Values estimated by a neural network for known or invented materials

ML-r2SCAN with HSE06 band edges predicts that an AuIn2/diamond (100) Schottky contact (remark: this method failed a lab check) has an electron barrier height of 4.46 eV.